Predictions of a model fitted to DFT

ML-DFT-r2SCAN run on W0.57Y0.43 metallic glass (remark: a learned potential made the glass) finished: mass density (ρ) = 10.44 g/cc
ML-r²SCAN+rVV10 with HSE06 band edges run on Y (0001)/AlF3 (10−10) interface finished: barrier height ΦBn = 2.74 eV
ML-DFT-r2SCAN run on amorphous SiO2/HfO2 with an oxide layer of 50% In and 50% Sn (remark: a learned potential made the glass; this method failed a lab check; the HfO2 is largely crystalline) finished: threshold voltage shift = -0.083 V
ML-r²SCAN+rVV10 run on Ag (111)/MoSi2 (101) interface (remark: this method failed a lab check) finished: work of separation = 2.39 J/m²